Learned estimates of DFT results for known or invented materials

We ran ML-r2SCAN on rhombohedral La6TeO12 [R-3, No. 148] and found that its estimated volume deformation potential of the minimum direct band gap is -2.90 eV.
We ran ML-r2SCAN on HgIrF6 [R-3] and found that its estimated volume deformation potential of the minimum direct band gap is 0.41 eV.
We ran ML-r2SCAN+U on CuPd2O3 [Cccm] and found that its estimated volume deformation potential of the minimum direct band gap is -1.51 eV.
When orthorhombic MgCuBPdF12 [Pmm2, No. 25] is calculated with ML-r2SCAN+U, the estimated volume deformation potential of the minimum direct band gap is -0.32 eV.
When monoclinic C12H8CdBr4O2 [P2_1/c, No. 14] is calculated with ML-r2SCAN+rVV10, the estimated volume deformation potential of the minimum direct band gap is 0.65 eV.
We ran ML-r2SCAN+rVV10 on monoclinic C9H14N5 [P2_1, No. 4] and found that its estimated volume deformation potential of the minimum direct band gap is 0.66 eV.
When orthorhombic Y2BiRuO8 [Cmmm, No. 65] is calculated with ML-r2SCAN, the estimated volume deformation potential of the minimum direct band gap is 0.06 eV.
When orthorhombic PtP2S6 [Fdd2, No. 43] is calculated with ML-r2SCAN, the estimated volume deformation potential of the minimum direct band gap is 0.25 eV.
When orthorhombic Al7Bi2Sb7Te10 [P2_12_12_1, No. 19] is calculated with ML-r2SCAN+rVV10, the estimated volume deformation potential of the minimum direct band gap is 0.79 eV.
We ran ML-r2SCAN on Al6AsRhSe9O [P1] and found that its estimated volume deformation potential of the minimum direct band gap is -0.21 eV.
We ran ML-r2SCAN+rVV10 on orthorhombic Ba4CuAg3Sb8Se24 [Amm2, No. 38] and found that its estimated volume deformation potential of the minimum direct band gap is 0.78 eV.
We ran ML-r2SCAN+U on triclinic InGa7Ti8F48 [P-1, No. 2] and found that its estimated volume deformation potential of the minimum direct band gap is 0.10 eV.